Estimated by a model fitted to DFT

{"compound": "fcc Rh (100)/cubic CuI (100) stack", "method": "estimated r2SCAN+rVV10", "remark": "this method failed a lab check: work of separation", "work of separation [J/m^2]": 1.95}
{"compound": "P63/mmc Cd(0001) on Pm-3n W(110)", "method": "estimated r2SCAN+rVV10", "work of separation [J/m^2]": 2.66}